Surrogate-model predictions

Calculations on the cubic TmAu(110)/orthorhombic Ag$_2$BaSnS$_4$(001) interface with estimated r2SCAN+rVV10 (remark: this method failed a lab check: work of separation) yield a work of separation of 1.77 J/m². Calculations on the rhombohedral AlF$_3$(11-20)/rhombohedral RbPrSe$_2$(10-11) interface with estimated r2SCAN+rVV10 yield a work of separation of 0.5 J/m². Calculations on P6222 NbSi2(10-10) on Pm-3m LaMg(100) with estimated r2SCAN+rVV10 yield a work of separation of 3.24 J/m². With estimated r2SCAN+rVV10, we obtain for the tetragonal Ba$_2$ZnN$_2$(101)/hexagonal BN(0001) interface a work of separation of 0.31 J/m². Calculations on the ε-Cu$_{15}$Si$_4$(100)/orthorhombic Pd$_2$B(010) interface with estimated r2SCAN+rVV10 yield a work of separation of 2.94 J/m². With estimated r2SCAN+rVV10, we obtain for a CoAl(110)/Ni$_2$B(101) stack (remark: this method has passed no lab check, and failed one on pairs that react) a work of separation of 4.24 J/m². Calculations on the hexagonal VB$_2$(10-12)/tetragonal SrHBr(001) interface with estimated r2SCAN+rVV10 (remark: this method failed a lab check: work of separation) yield a work of separation of 0.57 J/m². Calculations on the hexagonal Hf$_5$Ge$_3$(0001)/InSe(0001) [P-6m2] interface with estimated r2SCAN+rVV10 (remark: this method failed a lab check: work of separation) yield a work of separation of 2.02 J/m². With estimated r2SCAN+rVV10, we obtain for the tetragonal CdSiAs$_2$(101)/NaCl-type LiI(110) interface a work of separation of 0.37 J/m². With estimated r2SCAN+rVV10, we obtain for the cubic YPt$_3$(110)/tetragonal BaNb$_4$O$_6$(001) interface a work of separation of 1.89 J/m². With estimated r2SCAN+rVV10, we obtain for Imma Zn2SnO4(010) [spinel (110)] on F-43m AlSb(110) a work of separation of 2.22 J/m². With estimated r2SCAN+rVV10, we obtain for the rock-salt NbN(100)/L12 TmIn$_3$(110) interface a work of separation of 1.63 J/m². Calculations on the tetragonal CuAu(110)/ReO3-type ScF$_3$(110) interface with estimated r2SCAN+rVV10 (remark: this method failed a lab check: work of separation) yield a work of separation of 0.42 J/m². Calculations on the orthorhombic PtSi(011)/hexagonal TaS$_2$(0001) interface with estimated r2SCAN+rVV10 yield a work of separation of 1.4 J/m². With estimated r2SCAN+rVV10, we obtain for P-3m1 PtTe2(0001) on Pm-3m YPt3(100) a work of separation of 1.99 J/m². Calculations on Y(0001) on B2O3(01−11) (trigonal boria structure) with estimated r2SCAN+rVV10 (remark: this method failed a lab check: a work of adhesion's change between two substrates) yield a work of separation of 1.12 J/m². With estimated r2SCAN+rVV10, we obtain for the cubic TiRu(100)/hexagonal K$_3$As(0001) interface (remark: this method failed a lab check: work of separation) a work of separation of 1.27 J/m². Calculations on the body-centered cubic V(110)/trigonal HfTe$_2$(0001) interface with estimated r2SCAN+rVV10 yield a work of separation of 1.53 J/m². Calculations on the cubic SrHg(110)/PbFCl-type LaSF(001) interface with estimated r2SCAN+rVV10 (remark: this method failed a lab check: work of separation) yield a work of separation of 0.87 J/m². With estimated r2SCAN+rVV10, we obtain for the tetragonal NbRu(101)/tetragonal MoSi$_2$(110) interface a work of separation of 4.57 J/m². Calculations on the hexagonal Re(10-10)/orthorhombic Y$_4$C$_5$(010) interface with estimated r2SCAN+rVV10 yield a work of separation of 3.96 J/m². With estimated r2SCAN+rVV10, we obtain for the GdFeO3-type SrRuO$_3$(010)/scheelite-type SrZnF$_4$(001) interface (remark: this method failed a lab check: work of separation) a work of separation of 1.39 J/m². With estimated r2SCAN+rVV10, we obtain for the hexagonal Ti(10-11)/fcc Cu(111) interface a work of separation of 4.01 J/m². With estimated r2SCAN+rVV10, we obtain for the β-BaCu$_4$S$_3$(011)/orthorhombic Au$_2$O$_3$(110) interface a work of separation of 2.61 J/m².